According to ML-r²SCAN+D4, the (01-11) surface of Ra2C (P-3m1) has an E_vac − EF of 2.24 eV.